Estimates, from a fitted model

For each compound: ML-estimated Young's modulus [GPa]; ML-estimated volume per atom [Å³]; ML-estimated thermal conductivity [W/(cm K)]; ML-estimated rigidity [gigapascals]
La₁.₉₄Ti₀.₀₆O₃ | 123, 17.30, 0.029, 45.5
Ru₀.₇Os₀.₃ | 547, 13.71, 1.0, 223
Ge0.2As0.8 | 61, 22.9, 0.051, 24.3
CeCuNiTi₂ | 85, 17.70, 0.058, 30.3
CNScZr₃ (P6₃/mmc) | 232, 16.19, 0.16, 93
In₂.₉₂₈₅Ni₂.₀₄₉₅Fe₀.₀₂₀₉Pt₀.₀₀₁₁ (P3̄m1) | 137, 17.43, 0.60, 52
Nb7.92Co5.08 | 218, 15.08, 0.12, 77
Fe₃.₅Ge₀.₅N₀.₈₆ | 197, 10.89, 0.073, 74
NiPZr (F4̄3m) | 241, 14.18, 0.11, 93
Na3Ca2GdO6 | 112, 13.98, 0.036, 46.0
Co₂O₇ | 45.4, 13.18, 0.063, 17.4
Ba0.92Ni4Bi6.7Sn5.3 | 82, 24.6, 0.12, 30.6
Ga₅Ir | 131, 16.58, 0.064, 50
Fe₂O₉Pr₄ | 146, 14.46, 0.038, 55
NiO₂Ta₂ (Immm) | 280, 11.91, 0.13, 108
Si₀.₉₄Ge₀.₀₆C | 430, 10.50, 1.5, 187
Er₀.₈Mn₁.₂O₃ | 194, 11.58, 0.030, 76
Ba₀.₄₂Ni₄Sb₅.₄Sn₆.₆ | 113, 22.5, 0.22, 44.2
Al₂Ho₂O₇Sr | 268, 11.20, 0.035, 111
Mo₀.₇W₀.₃C | 598, 10.30, 0.9, 270
SrHf4C5 | 321, 13.66, 0.19, 137
Ga5Ni4Pd | 133, 12.71, 0.38, 48.9
Sc2Hf3C2O3 | 281, 12.50, 0.14, 114
BaCo(GeO3)2 | 104, 13.87, 0.023, 41.0
Zr₀.₉Hf₀.₁C₀.₈₂ (Fm3̄m) | 353, 13.97, 0.25, 149
Eu0.42Ni4Sb7.1Sn4.9 | 109, 22.7, 0.15, 43.0